Mn2 P1 Pt8(101) surface [P4/mmm]
functional: ML-r2SCAN
WF: 4.92 eV

Ce1 P1 Zn1(10-10) surface [P6_3/mmc]
functional: ML-r2SCAN
WF: 3.16 eV